Machine-learning estimates, not calculations

{"formula": "cubic CeO2(110) with a hexagonal ZrTe(10-10) overlayer", "xc": "ML-estimated r²SCAN+rVV10", "remark": "this method failed a lab check: work of separation", "ideal work of separation (W_sep) [J/m^2]": 0.45}
{"formula": "monoclinic GdTaO4(001) with an orthorhombic BeAl2O4(101) overlayer", "xc": "ML-estimated r²SCAN+rVV10", "ideal work of separation (W_sep) [J/m^2]": 2.38}
{"formula": "cubic LaMg3(100) with a cubic LaMg(100) overlayer", "xc": "ML-estimated r²SCAN+rVV10", "ideal work of separation (W_sep) [J/m^2]": 1.54}
{"formula": "tetragonal Bi2OS2(001) with a cubic HfW2(111) overlayer", "xc": "ML-estimated r²SCAN+rVV10", "remark": "this method failed a lab check: work of separation", "ideal work of separation (W_sep) [J/m^2]": 3.29}
{"formula": "tetragonal KInTe2(100) with a rhombohedral RbLaS2(0001) overlayer", "xc": "ML-estimated r²SCAN+rVV10", "ideal work of separation (W_sep) [J/m^2]": 0.21}
{"formula": "orthorhombic P(010) with an orthorhombic ThSe2(100) overlayer", "xc": "ML-estimated r²SCAN+rVV10", "ideal work of separation (W_sep) [J/m^2]": 0.2}
{"formula": "tetragonal Ta3B2(110) with a hexagonal Sm(0001) overlayer", "xc": "ML-estimated r²SCAN+rVV10", "ideal work of separation (W_sep) [J/m^2]": 3.67}
{"formula": "Ce(111) on a Ga2O3(010) (β-gallia type) substrate", "xc": "ML-estimated r²SCAN+rVV10", "remark": "this method failed a lab check: a work of adhesion's change between two substrates", "separation work [J/m^2]": 3.19}
{"formula": "cubic HoRh(111) with a monoclinic Nb6C5(110) overlayer", "xc": "ML-estimated r²SCAN+rVV10", "ideal work of separation (W_sep) [J/m^2]": 3.96}
{"formula": "orthorhombic RuSb2(010) with a trigonal Ag2F(01-11) overlayer", "xc": "ML-estimated r²SCAN+rVV10", "remark": "this method failed a lab check: work of separation", "ideal work of separation (W_sep) [J/m^2]": 1.23}
{"formula": "P63/mmc Pt2Si3(0001) on P4/nmm LaOF(101)", "xc": "ML-estimated r²SCAN+rVV10", "remark": "this method failed a lab check: work of separation", "ideal work of separation (W_sep) [J/m^2]": 1.52}
{"formula": "orthorhombic PtSi(101) with a cubic PtSn2(111) overlayer", "xc": "ML-estimated r²SCAN+rVV10", "ideal work of separation (W_sep) [J/m^2]": 1.77}
{"formula": "cubic AuZn(110) with a tetragonal MoSi2(001) overlayer", "xc": "ML-estimated r²SCAN+rVV10", "ideal work of separation (W_sep) [J/m^2]": 2.24}
{"formula": "Fm-3m LaS(100) on P3121 BaZnO2(01-12)", "xc": "ML-estimated r²SCAN+rVV10", "remark": "this method failed a lab check: work of separation", "ideal work of separation (W_sep) [J/m^2]": 1.45}
{"formula": "P63/mcm Hf5Si3(10-10) on Im-3m Cs(110)", "xc": "ML-estimated r²SCAN+rVV10", "ideal work of separation (W_sep) [J/m^2]": 0.85}
{"formula": "monoclinic BiScO3(010) with a hexagonal MoC(10-10) overlayer", "xc": "ML-estimated r²SCAN+rVV10", "remark": "this method failed a lab check: work of separation", "ideal work of separation (W_sep) [J/m^2]": 1.72}
{"formula": "cubic CdO(100) with a hexagonal ZrNi3(10-10) overlayer", "xc": "ML-estimated r²SCAN+rVV10", "remark": "this method failed a lab check: work of separation", "ideal work of separation (W_sep) [J/m^2]": 2.36}
{"formula": "cubic NiSi2(110) with a hexagonal CoSn(20-21) overlayer", "xc": "ML-estimated r²SCAN+rVV10", "ideal work of separation (W_sep) [J/m^2]": 2.31}
{"formula": "R-3m LiPb(01-12) on Ima2 Ca2Al2O5(010)", "xc": "ML-estimated r²SCAN+rVV10", "remark": "this method failed a lab check: work of separation", "ideal work of separation (W_sep) [J/m^2]": 1.3}
{"formula": "CuZn(110) on a monoclinic tungsten trioxide-type WO3(010) substrate", "xc": "ML-estimated r²SCAN+rVV10", "remark": "this method failed a lab check: a work of adhesion's change between two substrates", "separation work [J/m^2]": 0.84}
{"formula": "hexagonal NbAu2(10-10) with a cubic TbAs(100) overlayer", "xc": "ML-estimated r²SCAN+rVV10", "ideal work of separation (W_sep) [J/m^2]": 2.61}
{"formula": "Cu(001) on an orthorhombic perovskite-type LaInO3(100) substrate", "xc": "ML-estimated r²SCAN+rVV10", "remark": "this method failed a lab check: a work of adhesion's change between two substrates", "separation work [J/m^2]": 1.44}
{"formula": "cubic SrPd2(110) with a cubic Ta(110) overlayer", "xc": "ML-estimated r²SCAN+rVV10", "ideal work of separation (W_sep) [J/m^2]": 3.47}
{"formula": "cubic MgSe(100) with a cubic Li3Sb(110) overlayer", "xc": "ML-estimated r²SCAN+rVV10", "ideal work of separation (W_sep) [J/m^2]": 0.54}
{"formula": "tetragonal MgF2(110) with a hexagonal Zr(10-11) overlayer", "xc": "ML-estimated r²SCAN+rVV10", "remark": "this method failed a lab check: work of separation", "ideal work of separation (W_sep) [J/m^2]": 1.05}
{"formula": "P4/mmm TiAl(101) on F-43m AlAs(110)", "xc": "ML-estimated r²SCAN+rVV10", "remark": "this method failed a lab check: work of separation", "ideal work of separation (W_sep) [J/m^2]": 1.86}
{"formula": "trigonal Te(10-10) with a cubic LuIr2(111) overlayer", "xc": "ML-estimated r²SCAN+rVV10", "remark": "this method failed a lab check: work of separation", "ideal work of separation (W_sep) [J/m^2]": 2.65}
{"formula": "trigonal Nd2O2Se(0001) with a cubic Mo3Ge(111) overlayer", "xc": "ML-estimated r²SCAN+rVV10", "remark": "this method failed a lab check: work of separation", "ideal work of separation (W_sep) [J/m^2]": 2.16}
{"formula": "P63/mcm Hf5Ge3(10-10) on I4/mmm Sr2TiO4(001)", "xc": "ML-estimated r²SCAN+rVV10", "remark": "this method failed a lab check: work of separation", "ideal work of separation (W_sep) [J/m^2]": 1.99}
{"formula": "Ti(0001) on TaN(10−10) (tungsten carbide structure)", "xc": "ML-estimated r²SCAN+rVV10", "remark": "this method has passed no lab check, and failed one on pairs that react", "separation work [J/m^2]": 4.51}
{"formula": "Fd-3m YPt2(111) on P6/mmm CoSn(0001)", "xc": "ML-estimated r²SCAN+rVV10", "ideal work of separation (W_sep) [J/m^2]": 3.52}
{"formula": "Ca(001) on HfO2(111) (baddeleyite structure)", "xc": "ML-estimated r²SCAN+rVV10", "remark": "this method failed a lab check: a work of adhesion's change between two substrates", "separation work [J/m^2]": 1.17}